Estimates from a network trained on simulations for materials that may not exist.

With ML-DFT (r2SCAN), we obtain for K6Mg2Sc4Nb4O21 (space group P-3m1) an ε_∞ of 4.1.
With an ML model of a learned potential, we obtain for a-SrGeOxNy (Sr:Ge = 71:29, O:N = 61:39) a density of 4.3 g/cm^3.
Calculations on La(In) in ordered In0.25Al0.75P (space group P-43m) with ML-r2SCAN with HSE06 band edges (remark: further charges may be stable) yield a (+1/0) charge transition level above the VBM of 0.1 eV.
Calculations on Gd3Bi2O8 (space group Cm) with ML-hybrid DFT (HSE06) yield a predicted electronic band gap of 0.4 eV.
Calculations on a-SiMgOxNy (Si:Mg = 74:26, O:N = 89:11) with ML-DFT (r2SCAN) (remark: a learned potential made the glass) yield a predicted bandgap with tail states of 3.8 eV.
Calculations on a (331)-oriented surface of YTa2Co6 (space group Fd-3m) with ML-DFT (r2SCAN) yield a workfunction of 3.8 eV.
With ML-DFT (r2SCAN), we obtain for crystalline Nb3W on amorphous Al2O3 with 4.5 O/nm² between them (remark: a learned potential made the glass; this method failed a lab check) a metal gate effective work function of 4.2 eV.
With an ML model of the study of adsorption in HSE06 (starting from r2SCAN's structures), we obtain for a (111)-oriented surface of NiMoO4 (nickel(II) molybdate) (space group P2/c) a CO adsorption energy (HSE06) of -0.5 eV.
With ML-r2SCAN+rVV10, we obtain for Nb(110) on a NaF(001) (rock salt type) substrate (remark: this method failed a lab check) a work of separation (WoS) of 0.4 J/m2.
With ML-DFT (r2SCAN), we obtain for Zr6SnSi2 (space group P4/ncc) a plasma frequency ω_p of 2.7 eV.
With ML-r2SCAN with hybrid band edges, we obtain for amorphous Sc0.6Ti0.4O1.46N0.16 on 4H-SiC (remark: a learned potential made the glass; this method failed a lab check) a ΔE_c (barrier for electrons) of -0.3 eV.
With ML-r2SCAN+rVV10 with HSE06 band edges, we obtain for I-4 Cu2ZnGeTe4(001) on Pn-3m Cu2O(110) a valence-band edge of Cu2ZnGeTe4 above that of Cu2O of 0.6 eV.